Estimates, from a fitted model

# ML-estimated modulus of rigidity [GPa]; ML-estimated tensile modulus [GPa]; ML-estimated volume per atom [Å³]; ML-estimated room-temperature thermal conductivity [W/(m K)]; ML-estimated θ_D [kelvins]
Cd3C4S9 = 11.8 30.5 20.4 1.6 210
Mn0.9506Fe0.0294Mg0.01Ca0.01CO3 (No. 167) = 46.6 114 10.35 4.2 520
Yb0.05Lu0.95 = 26.6 66 30.1 13 170
Ce6Al4Si9 = 47.8 122 21.5 4.7 340
HoCuS3 = 29.0 75 19.74 1.7 270
La3Pd2Sn7 = 30.9 84 25.3 11 220
Ti4LaCu3 = 32.8 88 17.63 11 290
Mg2Si3Ge4S16 = 17.5 45.5 23.4 1.8 290
B4N (No. 166) = 212 494 7.19 90 1400
Sm4SiO8 = 62 161 13.91 1.9 410
V0.92Pt0.08Al2 = 84 206 14.71 6.8 560
In2Pd = 29.2 80 20.9 90 220
Ba2MgO2Cl2 = 29.1 73 20.5 1.5 290
La0.8P0.2CrO3 = 88 215 11.87 2.7 520
NbV2 = 40.4 108 15.34 14 320
Ne0.9H0.1 = 2.80 6.9 16.75 4.0 120
Mg0.9Cd0.1SiO3 = 79 196 10.44 5.2 720
ZrAg2 = 42.2 116 18.51 32 270
Sn0.98Si0.02S (No. 62) = 21.4 49.3 24.4 1.3 220
Au0.1Sc0.9F3 = 36.2 94 15.35 4.3 420
KCaF3 = 28.1 70 16.75 4.4 420
NaMgCl3 = 14.6 36.3 22.2 1.7 300
CdFe12O19 = 67 183 10.53 6.7 540
CsSi5 (No. 26) = 41.1 102 22.6 10 380
SmSbO4 = 66 170 13.16 5.2 430
BaHo2Te4PdS2 = 24.0 60 27.6 3.3 190
GeC = 164 368 11.92 536 740
Ti3Si0.53Ge0.47C2 = 134 319 12.11 31 730
Ho2SrAl2O7 = 111 268 11.20 3.5 580
MgAs2 = 19.6 52 23.9 4.0 270
Bi2Si0.7Ge0.3O5 = 42.0 106 14.01 1.4 310
ZnMnS3 (R-3) = 31.5 82 18.68 2.1 330